A fitted model's guesses for known or invented materials.

Formula, Space group, System, Theory, Remark, Result
palladium thiophosphate, P-3m1, F substituting for S, ML-DD-RSH-CAM, further charges may be stable, (1+/0) defect level above the top of the valence band 2.3 eV
Au1 S3 Te2, I4/mmm, -, ML-r²SCAN+rVV10, -, plasma frequency ωp 5.2 eV
"germanium-arsenic-tellurium-sulfur glass (9 at.% Ge, 13 at.% As, 46 at.% Te and 32 at.% S)", -, -, an ML model of a learned potential, -, mass density 4.4 g/cc
Br8 Co2 Li1 Sb1, P-1, -, ML-HSE, -, predicted band gap 2.7 eV
CoSi2 on β-Ga2O3(100), -, -, ML-r²SCAN, -, interface energy per unit area 1.0 J/m^2
Si19.2Al9.4Ti6.3O65.1 glass, -, -, ML-r²SCAN with HSE06's shift, a learned potential made the glass; this method failed a lab check, predicted band gap energy by the Tauc method 4.6 eV
a-SiO2/a-HfO2 heterostructure with a ternary oxide interlayer of 50 cation% Sc and 50 cation% Tc, -, -, ML-r²SCAN, a learned potential made the glass; this method failed a lab check; the HfO2 is largely crystalline, ΔVth -0.22 V
Pnma Co2Si(001) on R-3m Sb(0001), -, -, ML-r²SCAN+rVV10, this method failed a lab check, interface separation energy 1.8 J/m^2
"Fm-3m Au(110) on P63/mmc MoTe2(0001), fit 2", -, -, ML-r²SCAN+rVV10, this method failed a lab check, interface separation energy 0.9 J/m^2
Co1 Hf1 O6 Te1, P312, -, ML-r²SCAN, -, incompressibility 142 GPa
SrCa2Zn2Ga2, R-3m, -, ML-r²SCAN, -, predicted band gap 0.0 eV
AlP0.125Sb0.875/AlAs0.125Sb0.875 on InP(110), -, -, ML-HSE06+SOC, this method failed a lab check, conduction-band edge of AlAs0.125Sb0.875 above that of AlP0.125Sb0.875 0.0 eV
CsRbMoSe4, P21/m, (10-1) surface, ML-RPBE, -, Ead of H using RPBE 0.7 eV
cerium(001)/anatase-structured titanium dioxide (001), -, -, ML-r²SCAN+rVV10, this method failed a lab check, work of interfacial separation per unit area 2.4 J/m^2
In1 Sc4 Sn1 Zn2, R-3m, -, ML-r²SCAN, -, formation energy from the elements -0.5 eV/atom
Ag2 Al2 La1, I4/mmm, -, ML-r²SCAN, -, modulus of rigidity (G) 34 GPa
Si19.1Al13.2Y6.6O47.7N13.4 glass, -, -, ML-HSE, a learned potential made the glass, predicted band gap including tail states 4.6 eV
"hexagonal silicon nitride (11-20) grown on tetragonal AlInP2(001) [zincblende (100)], coincidence cell 4", -, -, ML-r²SCAN+rVV10 with HSE06 band edges, -, valence-band edge of Si3N4 above that of AlInP2 -1.3 eV
Ag1 Al1 Au1 Y1, F-43m, -, ML-r²SCAN, -, mean linear CTE at room temperature 19 ×10⁻⁶ K⁻¹
Cu1 O3 Ta1, R-3, -, ML-r²SCAN+U, -, predicted band gap 2.0 eV
C3 F9 K3 O9 Sb2 Zn3, P-6c2, -, ML-r²SCAN, -, optical dielectric constant calculated with r2SCAN 2.5
Co1 Fe1 Li4 S4, P-1, Ga substituting for Fe, ML-DD-RSH-CAM, further charges may be stable, (0/1-) defect level above the top of the valence band 2.8 eV
TbGaSn2, Cmcm, (041) surface, ML-r²SCAN, -, E_vac − EF 4.0 eV
"tetragonal strontium disulfide (112) grown on titanium dioxide (110) (P42/mnm), coincidence cell 2", -, -, ML-r²SCAN+rVV10 with HSE06 band edges, -, valence-band edge of SrS2 above that of TiO2 2.7 eV
La2 O33 Ta12, Cmmm, -, ML-r²SCAN, -, effective hole mass 3 mₑ
C17H18N2O2, P1, -, ML-r²SCAN+rVV10 and HSE06, -, total (electronic + ionic) dielectric constant 3.7
N8H6O5Hg, P21/c, -, ML-r²SCAN+rVV10, -, average electron effective mass 5 mₑ
Tl6NbVS8, P-43m, -, ML-r²SCAN+rVV10, -, predicted band gap 2.0 eV
Tc2 Zn1 Zr3, P-3m1, -, ML-r²SCAN, -, intrinsic resistivity at 300 K 19 micro-ohm cm
Pd4 Si1 Sn1, Pnma, -, ML-r²SCAN+rVV10, -, predicted band gap 0.0 eV
F2 Na1 O2 V1, P21, Mo substituting for vanadium, ML-HSE, further charges may be stable, (1+/0) defect level above the top of the valence band 2.7 eV
Nb3 O10 V1, C2/c, -, ML-r²SCAN, -, average electron effective mass 1.2 mₑ